GaAs0.6875P0.3125/GaAs on InAs(110) / ML-HSE06 + SOC (remark: this method failed a lab check) / barrier height for electrons going from GaAs₀.₆₈₇₅P₀.₃₁₂₅ to GaAs -0.1 eV
GaSb₀.₈₁₂₅As₀.₁₈₇₅–In₀.₁₈₇₅Al₀.₈₁₂₅As₀.₄₃₇₅P₀.₅₆₂₅ heterointerface on a (001) InP substrate / ML-HSE06 + SOC (remark: this method failed a lab check) / barrier height for electrons going from GaAs₀.₁₈₇₅Sb₀.₈₁₂₅ to In₀.₁₈₇₅Al₀.₈₁₂₅As₀.₄₃₇₅P₀.₅₆₂₅ -0.2 eV
Hg0.6875Mg0.3125Se/In0.5Al0.4375Ga0.0625As on In0.8125Al0.1875As(001) / ML-HSE06 + SOC (remark: this method failed a lab check) / barrier height for electrons going from Hg₀.₆₈₇₅Mg₀.₃₁₂₅Se to In₀.₅Al₀.₄₃₇₅Ga₀.₀₆₂₅As 0.8 eV
In0.4375Ga0.5625P0.4375Sb0.5625/In0.3125Ga0.6875As0.625Sb0.375 on InP(110) / ML-HSE06 + SOC (remark: this method failed a lab check) / barrier height for electrons going from In₀.₄₃₇₅Ga₀.₅₆₂₅P₀.₄₃₇₅Sb₀.₅₆₂₅ to In₀.₃₁₂₅Ga₀.₆₈₇₅As₀.₆₂₅Sb₀.₃₇₅ -0.3 eV
Ge₀.₀₆₂₅Si₀.₉₃₇₅–Cd₀.₁₈₇₅Zn₀.₈₁₂₅Se heterointerface on a (110) GaAs substrate / ML-HSE06 + SOC (remark: this method failed a lab check) / barrier height for electrons going from Si₀.₉₃₇₅Ge₀.₀₆₂₅ to Zn₀.₈₁₂₅Cd₀.₁₈₇₅Se 0.2 eV
InAs–Zn₀.₁₂₅Mg₀.₈₇₅S₀.₃₇₅Se₀.₆₂₅ heterointerface on a (110) GaAs substrate / ML-HSE06 + SOC (remark: this method failed a lab check) / barrier height for electrons going from InAs to Zn₀.₁₂₅Mg₀.₈₇₅S₀.₃₇₅Se₀.₆₂₅ 1.0 eV
ZnSe₀.₈₁₂₅S₀.₁₈₇₅–Al₀.₇₅In₀.₂₅P heterointerface on a (001) InP substrate / ML-HSE06 + SOC (remark: this method failed a lab check) / barrier height for electrons going from ZnS₀.₁₈₇₅Se₀.₈₁₂₅ to In₀.₂₅Al₀.₇₅P 0.0 eV
Ga₀.₁₈₇₅In₀.₈₁₂₅As–Al₀.₃₇₅Ga₀.₆₂₅As₀.₄₃₇₅Sb₀.₅₆₂₅ heterointerface on a (110) InP substrate / ML-HSE06 + SOC (remark: this method failed a lab check) / barrier height for electrons going from In₀.₈₁₂₅Ga₀.₁₈₇₅As to Al₀.₃₇₅Ga₀.₆₂₅As₀.₄₃₇₅Sb₀.₅₆₂₅ 0.9 eV
Zn₀.₅₆₂₅Hg₀.₄₃₇₅S–In₀.₅₆₂₅Al₀.₄₃₇₅As₀.₇₅Sb₀.₂₅ heterointerface on a (001) MgSe substrate / ML-HSE06 + SOC (remark: this method failed a lab check) / barrier height for electrons going from Hg₀.₄₃₇₅Zn₀.₅₆₂₅S to In₀.₅₆₂₅Al₀.₄₃₇₅As₀.₇₅Sb₀.₂₅ 0.6 eV
Ga₀.₃₇₅In₀.₆₂₅Sb–Ga₀.₉₃₇₅Al₀.₀₆₂₅Sb heterointerface on a (001) GaSb substrate / ML-HSE06 + SOC (remark: this method failed a lab check) / barrier height for electrons going from In₀.₆₂₅Ga₀.₃₇₅Sb to Al₀.₀₆₂₅Ga₀.₉₃₇₅Sb 0.2 eV
ZnTe₀.₅₆₂₅Se₀.₄₃₇₅–ZnTe heterointerface on a (110) InP substrate / ML-HSE06 + SOC (remark: this method failed a lab check) / barrier height for electrons going from ZnSe₀.₄₃₇₅Te₀.₅₆₂₅ to ZnTe 0.5 eV
Ge–In₀.₃₇₅Al₀.₁₈₇₅Ga₀.₄₃₇₅Sb heterointerface on a (001) InP substrate / ML-HSE06 + SOC (remark: this method failed a lab check) / barrier height for electrons going from Ge to In₀.₃₇₅Al₀.₁₈₇₅Ga₀.₄₃₇₅Sb 0.5 eV
In₀.₅Al₀.₄₃₇₅Ga₀.₀₆₂₅As–Cd₀.₄₃₇₅Mg₀.₅₆₂₅S₀.₀₆₂₅Se₀.₉₃₇₅ heterointerface on a (001) GaAs₀.₁₂₅Sb₀.₈₇₅ substrate / ML-HSE06 + SOC (remark: this method failed a lab check) / barrier height for electrons going from In₀.₅Al₀.₄₃₇₅Ga₀.₀₆₂₅As to Cd₀.₄₃₇₅Mg₀.₅₆₂₅S₀.₀₆₂₅Se₀.₉₃₇₅ 0.2 eV
Ga₀.₆₂₅In₀.₃₇₅As–Ga₀.₈₇₅Al₀.₁₂₅As heterointerface on a (001) GaAs substrate / ML-HSE06 + SOC (remark: this method failed a lab check) / barrier height for electrons going from In₀.₃₇₅Ga₀.₆₂₅As to Al₀.₁₂₅Ga₀.₈₇₅As 0.4 eV
Hg0.625Mg0.375Te/AlSb on Zn0.1875Mg0.8125Te(001) / ML-HSE06 + SOC (remark: this method failed a lab check) / barrier height for electrons going from Hg₀.₆₂₅Mg₀.₃₇₅Te to AlSb 0.8 eV
GaP₀.₀₆₂₅As₀.₉₃₇₅–Al₀.₇₅In₀.₂₅P heterointerface on a (110) GaAs substrate / ML-HSE06 + SOC (remark: this method failed a lab check) / barrier height for electrons going from GaAs₀.₉₃₇₅P₀.₀₆₂₅ to In₀.₂₅Al₀.₇₅P 0.0 eV